These calculated values have been blurred a little, so none is exact.

For reference, the approximate HSE06 binding energy (positive if they attract) (between neutral defects) for Be on B's site next to C on As's site in cubic BAs (F-43m) (remark: Be_B–C_As(0) may not be converged) is about 0.7 eV.
The approximate HSE06 binding energy (positive if they attract) (between neutral defects) for a complex of silicon replacing gallium and hafnium replacing indium in IGZO (P2/m, an ordered alloy) is about -0.35 eV.
Estimated binding energy (positive if they attract) (between neutral defects) for a complex of hydrogen in an interstitial position and beryllium replacing silicon in 4H-silicon carbide (approximate HSE06): about 3.8 eV.
Using approximate HSE06, we find that the binding energy (positive if they attract) (between neutral defects) for a complex of beryllium replacing aluminum and beryllium replacing aluminum in aluminum nitride is about 0.64 eV.
Density functional theory with approximate HSE06 puts the binding energy (positive if they attract) (between neutral defects) for a vacancy of Ga next to interstitial H in zinc-blende GaP (F-43m) (remark: v_Ga can rearrange into a lower defect) at about 2.7 eV.
In the case of a complex of fluorine in an interstitial position and aluminum replacing gallium in IGZO (P2/m, an ordered alloy) (remark: Al_Ga–F_i can rearrange into a lower defect; F_i can rearrange into a lower defect), the binding energy (positive if they attract) (between neutral defects) from approximate HSE06 is 0.24 eV.
The approximate HSE06 prediction for the binding energy (positive if they attract) (between neutral defects) of Al on Zr's site next to a vacancy of O in HfZrO4 (Pc, an ordered alloy) is 3.6 eV.
Checked the approximate HSE06 binding energy (positive if they attract) (between neutral defects) for a complex of fluorine replacing oxygen and aluminum replacing lanthanum in A-type lanthana (remark: a level of F_O(0) may be missing) and got about 0.50 eV.
Approximate HSE06 predicts the binding energy (positive if they attract) (between neutral defects) for a complex of a silicon-on-nitrogen antisite and a silicon-on-nitrogen antisite in beta-silicon nitride (P6_3/m) to be about 4.99 eV.
As for Li on Ga's site next to interstitial H in β-Ga2O3 (C2/m), the binding energy (positive if they attract) (between neutral defects) with approximate HSE06 comes out at about 3.51 eV.
The entry for a complex of germanium replacing silicon and gallium replacing silicon in 4H-silicon carbide records the approximate HSE06 binding energy (positive if they attract) (between neutral defects) as 0.03 eV.
For a complex of a substitutional magnesium atom and a substitutional boron atom in carbon (Fd-3m), the approximate HSE06 binding energy (positive if they attract) (between neutral defects) is 2.70 eV.
Approximate HSE06 puts the binding energy (positive if they attract) (between neutral defects) for F on O's site next to F on O's site in rutile TiO2 (P42/mnm) (remark: sensitive to the host's soft mode) at about -0.31 eV.
This section concerns Li on Zn's site next to Sn on Ga's site in InGaZnO4 (P2/m, an ordered alloy), whose binding energy (positive if they attract) (between neutral defects) in approximate HSE06 is about 2.5 eV.
The approximate HSE06 result for the binding energy (positive if they attract) (between neutral defects) of a complex of a missing nitrogen atom and indium replacing gallium in gallium(III) nitride is about 0.61 eV.
